Machine-learning estimates, not calculations

Formula; Method; Remark; W_sep [J/m2]
Ta5N6(0001) (P6_3/mcm) on PrB6(111) (Pm-3m); estimated r2SCAN+rVV10; -; 2.2
Ag(110) (Fm-3m) on Si2CN4(100) (Aea2); estimated r2SCAN+rVV10; this method failed a lab check: work of separation; 0.89
TaSi2(0001) (P6_422) on Ta2O5(100) (C2/c); estimated r2SCAN+rVV10; this method failed a lab check: work of separation; 1.66
TaMoN(001) (P4/nmm) on SrGa4(112) (I4/mmm); estimated r2SCAN+rVV10; -; 1.43
Cu3TaS4(110) (P-43m) on Dy2O3(110) (Ia-3); estimated r2SCAN+rVV10; -; 1.04
ZrRh3(111) (Pm-3m) on MoSe2(0001) (P6_3/mmc); estimated r2SCAN+rVV10; this method failed a lab check: work of separation; 1.8
FeRh(111) (Pm-3m) on Pb(100) (Fm-3m); estimated r2SCAN+rVV10; -; 2.37
Ni3Ge(110) (Pm-3m) on ZnO(10-10) (P6_3mc); estimated r2SCAN+rVV10; this method failed a lab check: work of separation; 2.18
SrZrN2(10-14) (R-3m) on RuSi(110) (P2_13); estimated r2SCAN+rVV10; -; 1.86
W2C(010) (Pbcn) on Ta2GaC(0001) (P6_3/mmc); estimated r2SCAN+rVV10; -; 5.62
I4/mmm WSi2(101) on Pm-3m MgAg(110); estimated r2SCAN+rVV10; -; 2.28
PdSb2(110) (Pa-3) on RuTe2(110) (Pa-3); estimated r2SCAN+rVV10; this method failed a lab check: work of separation; 2.13
Li(110) (Im-3m) on BaI2(001) (Pnma); estimated r2SCAN+rVV10; this method failed a lab check: work of separation; 0.46
MoB(001) (I4_1/amd) on Ta2C(01-11) (P-3m1); estimated r2SCAN+rVV10; -; 4.39
SbI3(0001) (R-3) on HfO2(101) (P4_2/nmc); estimated r2SCAN+rVV10; -; 0.34
La(0001) (P6_3/mmc) on Zr(10-10) (P6_3/mmc); estimated r2SCAN+rVV10; -; 2.58
TaB2(10-12) (P6/mmm) on AgInS2(101) (I-42d); estimated r2SCAN+rVV10; this method failed a lab check: work of separation; 2.6
Bi(0001) (R-3m) on WSe2(0001) (P6_3/mmc); estimated r2SCAN+rVV10; this method failed a lab check: work of separation; 0.34
I4/mcm Mo2B(001) on I-4 Cu2ZnSnS4(100); estimated r2SCAN+rVV10; this method failed a lab check: work of separation; 3.09
Pm-3m Ti3InN(100) on Fm-3m LiF(100); estimated r2SCAN+rVV10; this method failed a lab check: work of separation; 0.41
Cd(0001)–LiYF4(112) (scheelite type) interface; estimated r2SCAN+rVV10; this method failed a lab check: a work of adhesion's change between two substrates; 0.32
TiO2(112) (I4_1/amd) on Lu2WO6(100) (P2/c); estimated r2SCAN+rVV10; -; 1.64
ThOTe(001) (P4/nmm) on V2Se9(110) (C2/c); estimated r2SCAN+rVV10; -; 0.2
P4/nmm ZrSiSe(001) on I4/mcm Mo2B(101); estimated r2SCAN+rVV10; -; 1.88